Machine-learning estimates, not calculations

α-quartz SiO2, Cd on Si's site next to Hf on Si's site by surrogate HSE06 -> binding energy (positive if they attract) (Cd_Si(-1) + Hf_Si(0) → Cd_Si–Hf_Si(-1)) 0.34 eV
α-Al2O3 (R-3c), Be-on-Al substitution immediately neighbouring a single N interstitial by ML-estimated HSE06 -> pair binding energy (Be_Al(0) + N_i(+2) → Be_Al–N_i(+2)) 2.18 eV